Surrogate-model predictions for known or invented materials:

ML-hybrid DFT (HSE06) run on Ba2 O9 P2 Te1 (space group P-1), O-site F (F_{O}) (remark: further charges may be stable) finished: transition level above valence band (+1/0) = 3.57 eV
ML-DFT (r2SCAN) run on Bi4 Mg1 O9 (space group P2/c) (remark: without LO-TO splitting) finished: top optical phonon = 648 cm-1
ML-r2SCAN+U run on Bi1 Ce1 O18 Rb6 U4 (space group P3m1), T = 300 K finished: isotopically pure lattice thermal conductivity = 1.81 W/(m K)
ML-DFT (r2SCAN) run on Lu2SbAu3Se2S4 (space group R3c) finished: static permittivity = 13.8
ML-r2SCAN+U run on Mg1 O5 Pr1 Si1 (space group P-1), T = 300 K finished: isotopically pure lattice thermal conductivity = 3.9 W/(m K)
ML-DD-r2SCANH with spin-orbit coupling run on As2 Ge5 Se4 Te3 (space group P4₁2₁2) finished: estimated band gap = 1.15 eV
ML-r2SCAN with HSE06 band edges run on Be3 Se4 Zn1 (space group P-43m), Be-site Li (Li_{Be}) (remark: further charges may be stable) finished: transition level above valence band (0/-1) = 0.29 eV
ML-DFT (r2SCAN) run on B2 Fe2 Y1(301) surface (space group I4/mmm) finished: surface energy = 2.19 J/m2
ML-DFT (r2SCAN) run on Ag1 Al1 O2 (space group P4₂/mcm) (remark: without LO-TO splitting) finished: top optical phonon = 786 cm-1
ML-r2SCAN, quasi-harmonic to first order run on C₁₁H₉ClN₄OS₂ (space group P-1) finished: mean linear thermal expansion at 300 K by r2SCAN = 22.0 10⁻⁶/K
ML-r2SCAN+U run on Cr8 Fe1 Ga1 Na2 O16 (space group P-1) finished: shear modulus = 67 GPa
ML-HSE06 + SOC run on Si0.6875Ge0.1875Sn0.125/Si0.21875Ge0.65625Sn0.125 on Si(110) (remark: this method failed a lab check) finished: electron barrier from the first layer into the second = 0.06 eV
ML-DFT (r2SCAN) run on Ag1 Ca4 (space group Pm-3m) finished: estimated band gap = 0.00 eV
ML-r2SCAN+U run on layered perovskite Rb₂NiF₄, T = 300 K finished: isotopically pure lattice thermal conductivity = 2.96 W/(m K)
ML-DFT (r2SCAN) run on ordered Ba₀.₅Sr₀.₅BiP (space group P-4m2) finished: shear modulus = 19.1 GPa
ML-r2SCAN with HSE06's shift run on non-crystalline Ge₃₉As₁₆B₄₅ (at.%) (remark: a learned potential made the glass; this method failed a lab check) finished: estimated Tauc gap = 1.45 eV
ML-r2SCAN+rVV10 run on non-crystalline TaO₁.₁N₀.₉₃ (remark: a learned potential made the glass) finished: Young's modulus = 141 GPa
ML-DFT (r2SCAN) run on Cr7 P2 Sn1 (space group I4/mmm) finished: plasma frequency = 2.25 eV
ML-r2SCAN+rVV10 run on Cu₃Au(111) deposited on rock salt-structured NaCl(110) (remark: this method failed a lab check) finished: work of separation = 0.51 J/m²
ML-r2SCAN with HSE06 band edges run on HfGa₃/AlN(000-1) Schottky contact (remark: this method failed a lab check) finished: electron barrier = 2.34 eV
ML-DFT (r2SCAN) run on Pd1 Sc1 Sn1(100) surface (space group F-43m) finished: adsorption energy of CO by r2SCAN = -1.35 eV
ML-DFT (r2SCAN) run on WB₂/ZnSe(110) Schottky contact finished: interface energy = 1.91 J/m²
an ML model of an optimally tuned hybrid with spin-orbit coupling run on Mg4 Mo3 O16 Te1 (space group P2) finished: estimated band gap = 4.78 eV
ML-DFT (r2SCAN) run on Au2 Mg1 Sc1 (space group Pm) finished: plasma frequency = 5.11 eV
ML-HSE06+D3 run on GeSb2Se4 (space group R-3m), neutral Se vacancy, Se-rich finished: defect formation energy = 1.63 eV
ML-DFT (r2SCAN) run on Ca5 N10 Si1 Sn1 Zr3(1-20) surface (space group P1), from the bulk band edges finished: ionization energy = 3.64 eV
ML-HSE06 + SOC run on In0.4375Ga0.5625As0.6875P0.3125/AlAs0.5625P0.4375 on Si0.75Ge0.25(001) (remark: this method failed a lab check) finished: electron barrier from the first layer into the second = -0.03 eV
ML-DFT (r2SCAN) run on Pt1 Sc1 Si1 (space group Pnma) finished: phonon-limited resistivity at 300 K = 35.6 μΩ cm
ML-DFT (r2SCAN) run on Mn1 Sb1 Se4 (space group C2/m) finished: estimated band gap = 0.00 eV
ML-r2SCAN+rVV10 run on Sn2Sc2Se5 (space group P-3m1) finished: hole mass = 0.36 m_e
ML-DFT (r2SCAN) run on Pd5AgGe (space group P4/mmm) finished: estimated band gap = 0.00 eV
ML-r2SCAN+rVV10 run on non-crystalline Al₂O₃–B₂O₃–Y₂O₃–GeO₂ (52.3 mol% Al₂O₃, 27.1 mol% B₂O₃, 7.5 mol% Y₂O₃, 13.1 mol% GeO₂) (remark: a learned potential made the glass) finished: density = 3.20 g/cm³